formula	symmetry	case	theory	remark	result
crystalline Ni3Al on amorphous Al2O3 with 7 O/nm² between them	-	-	ML-r²SCAN	a learned potential made the glass	unrelaxed W_sep 3.04 J m-2
Al4Co2Ga5	P63	-	ML-r²SCAN	-	free-carrier plasma frequency 3.36 eV
Ir	Fm-3m	dilute Pt impurity	ML-r²SCAN	-	dissolution energy from the elemental solute 0.26 eV
IrKSb	P4/nmm	(101) surface plane	ML-r²SCAN	-	workfunction 2.75 eV